Estimates for ideal, clean interfaces

[estimated r2SCAN+rVV10] trigonal ZrTe₂(0001) covered by D03 LaMg₃(111): work of separation = 1.4 J/m2
[estimated r2SCAN+rVV10] tetragonal BaHI(001) covered by cubic Na₂Se(110): work of separation = 0.3 J/m2
[estimated r2SCAN+rVV10] half-Heusler LiAlGe(110) covered by tetragonal Na₃PaF₈(110): work of separation = 0.9 J/m2
[estimated r2SCAN+rVV10] orthorhombic ThS₂(001) covered by orthorhombic Y₃TaO₇(110): work of separation = 1.6 J/m2
[estimated r2SCAN+rVV10] Fdd2 Sr3P4(110) on Pm-3m TlBr(110): work of separation = 0.8 J/m2
[estimated r2SCAN+rVV10] orthorhombic PdSe₂(001) covered by cubic IrP₃(100): work of separation = 0.5 J/m2
[estimated r2SCAN+rVV10] RuAl(110)/rock salt-structured NaF(001) interface (remark: this method failed a lab check: a work of adhesion's change between two substrates): work of separation = 0.4 J/m2
[estimated r2SCAN+rVV10] cubic NaCl(100) covered by matlockite-type BaHCl(001): work of separation = 0.2 J/m2
[estimated r2SCAN+rVV10] hexagonal InGaO₃(112̄0) covered by cubic NaBr(110): work of separation = 0.8 J/m2
[estimated r2SCAN+rVV10] face-centered cubic Rh(111) covered by cubic LuPd(111): work of separation = 3.9 J/m2
[estimated r2SCAN+rVV10] hexagonal BeO(0001)B covered by L12-ordered CuAu₃(111) (remark: this method failed a lab check: work of separation): work of separation = 0.8 J/m2
[estimated r2SCAN+rVV10] hexagonal Tm(101̄0) covered by hexagonal Be(0001): work of separation = 2.9 J/m2
[estimated r2SCAN+rVV10] hexagonal MoS₂(0001) covered by hexagonal Ti(101̄1) (remark: this method failed a lab check: work of separation): work of separation = 2.7 J/m2
[estimated r2SCAN+rVV10] RuAl(110)/thortveitite-structured Sc₂Si₂O₇(110) interface (remark: this method failed a lab check: a work of adhesion's change between two substrates): work of separation = 1.1 J/m2
[estimated r2SCAN+rVV10] Fm-3m Ar(110) on F-43m CuCl(110): work of separation = 0.2 J/m2
[estimated r2SCAN+rVV10] rhombohedral BaGeF₆(112̄0) covered by hexagonal MoC(101̄0) (remark: this method failed a lab check: work of separation): work of separation = 0.5 J/m2